Output of a DFT surrogate for known or invented materials.

ML-r²SCAN run on Zr6Al2Re2Si15Tc2 [R-3] finished: density = 6.31 g/cm³
ML-r²SCAN run on Sr5Nd3Ba8O16 [P4/mmm] finished: density = 5.88 g/cm³
ML-r²SCAN run on PtGa2 [I4/mcm] finished: density = 11.1 g/cm³
ML-r²SCAN run on Mn5RhIr4 [P4/mmm] finished: density = 13.9 g/cm³
ML-r²SCAN run on Li4CaZr2CdO8 [P-1] finished: density = 4.55 g/cm³
ML-r2SCAN+rVV10 run on SrSe (strontium selenide) [Cmcm] finished: density = 4.50 g/cm³
ML-r²SCAN run on RuCrCo6 [P-6m2] finished: density = 9.2 g/cm³
ML-r²SCAN run on CaNb2S6 [Pbcn] finished: density = 3.58 g/cm³
ML-r²SCAN run on V5Cu2S [I4/mcm] finished: density = 6.71 g/cm³
ML-r²SCAN run on NaMg2(SeO3)2(OH) [Pnma] finished: density = 3.44 g/cm³
ML-r2SCAN+rVV10 run on ordered BaTe0.5S2.5 [Cmcm] finished: density = 4.08 g/cm³
ML-r²SCAN run on Sr3In2Sn [P1] finished: density = 4.80 g/cm³
ML-r²SCAN run on Yb3AsRu8 [Pmma] finished: density = 11.9 g/cm³
ML-r²SCAN run on NiV8 [I4/mmm] finished: density = 6.69 g/cm³
ML-r²SCAN run on PdSO4 [P42/m] finished: density = 4.04 g/cm³
ML-r2SCAN+rVV10 run on Sn3CrTe6 [R-3m] finished: density = 6.37 g/cm³